Estimates, from a fitted model

For each compound: ML-estimated refractive index; ML-estimated total thermal conductivity [W m⁻¹ K⁻¹]; ML-estimated characteristic Debye temperature [kelvins]; ML-estimated band gap [eV]
TlBrO4 1.84 1.38 180 4.1
Zn6Sc2S3O18 1.72 2.02 420 5.3
SmLaO3 2.09 2.14 390 5.2
LaBaBSe4 2.51 0.89 200 2.6
RbAl(SO4)2 1.54 2.57 410 8.0
CsZnBr3 1.73 0.445 120 5.1
C0.25B0.75 2.84 97 1400 1.7
Na0.7K0.3ClO3 1.50 1.45 310 7.7